Estimated by a model fitted to DFT

## cubic PtAl (111) deposited on cubic Tl2PtCl6 (111)
estimated r2SCAN+rVV10 results
remark: this method failed a lab check: work of separation
separation work: 1.02 J/m2

## tetragonal Hf3Si2 (100) deposited on tetragonal HfO2 (100)
estimated r2SCAN+rVV10 results
remark: this method failed a lab check: work of separation
separation work: 2.05 J/m2

## AgMg(110) on BaO-ended BaTiO3(001) (cubic perovskite structure)
estimated r2SCAN+rVV10 results
remark: this method failed a lab check: a work of adhesion's change between two substrates
ideal work of separation (W_sep): 0.57 J/m2

## orthorhombic CrB4 (101) deposited on tetragonal CuBSe2 (101)
estimated r2SCAN+rVV10 results
remark: this method failed a lab check: work of separation
separation work: 1.76 J/m2

## tetragonal IrO2 (101) deposited on cubic GdSb (100)
estimated r2SCAN+rVV10 results
separation work: 2.93 J/m2

## P63/mmc NiSb(10-10) on Fm-3m NiSi2(111)
estimated r2SCAN+rVV10 results
separation work: 1.24 J/m2

## cubic Ni (100) deposited on orthorhombic Ti6Ge5 (010)
estimated r2SCAN+rVV10 results
separation work: 4.02 J/m2

## cubic Cu15Si4 (110) deposited on cubic Li (110)
estimated r2SCAN+rVV10 results
separation work: 2.14 J/m2

## R-3m PtTe(0001) on P6/mmm BaAg5(0001)
estimated r2SCAN+rVV10 results
separation work: 1.13 J/m2

## monoclinic Pt3Si (10-1) deposited on cubic InSb (110)
estimated r2SCAN+rVV10 results
remark: this method failed a lab check: work of separation
separation work: 1.71 J/m2

## cubic YB12 (111) deposited on hexagonal ScB2 (0001)
estimated r2SCAN+rVV10 results
separation work: 7.32 J/m2

## P63/mmc Tb(10-10) on Im-3m K(110)
estimated r2SCAN+rVV10 results
separation work: 0.49 J/m2

## tetragonal Pt2Si (101) deposited on hexagonal Lu (0001)
estimated r2SCAN+rVV10 results
separation work: 3.91 J/m2

## I4/m Zr5Te4(110) on Fd-3m TiW(110) [bcc (110)]
estimated r2SCAN+rVV10 results
separation work: 2.18 J/m2

## Ca (111)–B-ended ReB2 (0001) interface
estimated r2SCAN+rVV10 results
remark: this method has passed no lab check, and failed one on pairs that react
ideal work of separation (W_sep): 2.74 J/m2

## trigonal Er2O2Se (0001) deposited on cubic CaTe (100)
estimated r2SCAN+rVV10 results
separation work: 0.51 J/m2

## cubic ZrW2 (111) deposited on orthorhombic LaCrO3 (110)
estimated r2SCAN+rVV10 results
remark: this method failed a lab check: work of separation
separation work: 2.88 J/m2

## monoclinic As2Se3 (010) deposited on cubic CaSe (100)
estimated r2SCAN+rVV10 results
separation work: 0.39 J/m2

## Fm-3m Cu(110) on Pm-3m LaAlO3(110)
estimated r2SCAN+rVV10 results
remark: this method failed a lab check: work of separation
separation work: 1.21 J/m2

## P42/mnm V8N(100) on Pnnm RuAs2(101)
estimated r2SCAN+rVV10 results
remark: this method failed a lab check: work of separation
separation work: 4.33 J/m2

## I41/amd MoB(001) on F-43m SiC(110)
estimated r2SCAN+rVV10 results
remark: this method failed a lab check: work of separation
separation work: 3.35 J/m2

## trigonal Ta2C (0001) deposited on cubic NbO (100)
estimated r2SCAN+rVV10 results
separation work: 4.47 J/m2

## cubic VN (100) deposited on hexagonal LaGa2 (10-12)
estimated r2SCAN+rVV10 results
separation work: 1.47 J/m2

## I4/mcm Mo5Si3(110) on P63/m Nb3Se4(10-10)
estimated r2SCAN+rVV10 results
separation work: 1.92 J/m2

## orthorhombic Ru2Si (001) deposited on tetragonal SmSF (001)
estimated r2SCAN+rVV10 results
remark: this method failed a lab check: work of separation
separation work: 1.66 J/m2

## cubic Au (100) deposited on cubic Co3O4 (100)
estimated r2SCAN+rVV10 results
remark: this method failed a lab check: work of separation
separation work: 1.63 J/m2

## hexagonal SrAg5 (0001) deposited on rhombohedral Ni3S2 (10-11)
estimated r2SCAN+rVV10 results
separation work: 1.62 J/m2

## hexagonal AlTi4N3 (0001) deposited on rhombohedral Al2O3 (0001)
estimated r2SCAN+rVV10 results
remark: this method failed a lab check: work of separation
separation work: 1.64 J/m2

## Sb (0001)–Nb2O5 (111) interface
estimated r2SCAN+rVV10 results
remark: this method failed a lab check: a work of adhesion's change between two substrates
ideal work of separation (W_sep): 0.31 J/m2

## orthorhombic NiSi (001) deposited on cubic MgAg (100)
estimated r2SCAN+rVV10 results
separation work: 2.5 J/m2

## Pm-3m LiTl(110) on Pnma PdSi(101)
estimated r2SCAN+rVV10 results
separation work: 1.76 J/m2

## orthorhombic ZrTe5 (010) deposited on cubic ThO2 (111)
estimated r2SCAN+rVV10 results
remark: this method failed a lab check: work of separation
separation work: 0.34 J/m2